All values below are estimates from a machine-learned model of what the named method would give, not calculations or measurements. Some random noise has been added.

In the case of a single InMg3V defect in germanium (remark: all defects neutral), the total vacancy-dopant binding energy from ML-estimated HSE06 is 4.3 eV.
Next is one N atom in an interstitial position trapped by a vacancy decorated with four S on adjacent substitutional sites in silicon, where ML-estimated HSE06 puts the neutral-interstitial binding energy at about -1.14 eV.
ML-estimated HSE06 puts the incremental interstitial binding energy for the vacancy-centred Bi4V cluster in Ge with an extra Nb atom between lattice sites attached (remark: all defects neutral) at 1.0 eV.
With ML-estimated HSE06, the pair dissociation energy (energy needed to split the neutral pair into isolated neutral defects) for a complex of the Cd_Ge substitutional defect and a substitutional Cd atom at nearest-neighbour separation in germanium is 1.0 eV.
In this work, the binding energy (cost of moving the two defects far apart, all species neutral) for the P-on-Ge substitution immediately neighbouring the Nb-on-Si substitution in SiGe at the ML-estimated HSE06 level is 1.3 eV.
With exchange and correlation described by ML-estimated HSE06, the sequential binding energy (energy with which the preformed neutral cluster holds one further neutral interstitial) for the O_i defect bound to the vacancy-dopant cluster Te2V in Si (Fd-3m) is about 2.39 eV.
Checked the ML-estimated HSE06 defect binding energy (pair and separate parts all uncharged, positive means bound) for the Sc_Si substitutional defect with interstitial O as its nearest neighbour in SiGe and got 1.0 eV.
As for SiGe, ordered as zinc blende (the real alloy is random) with N on the Si sublattice sitting right next to a single vanadium atom replacing Ge, the complex binding energy (sum of the two neutral formation energies minus that of the neutral pair) with ML-estimated HSE06 comes out at about 2.3 eV.
For a system consisting of a single Mn interstitial immediately neighbouring substitutional Fe in germanium, the ML-estimated HSE06 association energy (energy released on pairing, with all species neutral) is 2.1 eV.
With the ML-estimated HSE06 functional, the interstitial binding energy (relative to the existing neutral cluster and a distant neutral interstitial, positive if bound) for a complex of one vacancy and one Mg on adjoining lattice sites in silicon with interstitial Cr attached works out to 2.08 eV.
This section concerns the nearest-neighbour pair of Cd on the Ge sublattice and the Hf interstitial in germanium, whose defect binding energy (pair and separate parts all uncharged, positive means bound) in ML-estimated HSE06 is 2.04 eV.
Going by ML-estimated HSE06, the neutral complex binding energy for an extra Fe atom between lattice sites and the H-on-Si substitution on neighbouring sites in SiGe (F-43m) should be about 2.47 eV.
The table lists the ML-estimated HSE06 pairwise binding energy for a pair of adjacent defects in silicon comprising O substituting for Si and an extra S atom between lattice sites (remark: all defects neutral) as 3.0 eV.
The ML-estimated HSE06 result for the pair binding energy (neutral charge states, negative if unbound) of an interstitial Zn atom next to the F_i defect in SiGe (F-43m) is 1.00 eV.
Applied to Cu at a site normally held by Si immediately neighbouring S on the Si sublattice in SiGe, ordered as zinc blende (the real alloy is random) (remark: all defects neutral), ML-estimated HSE06 gives the pair binding energy as 1.6 eV.
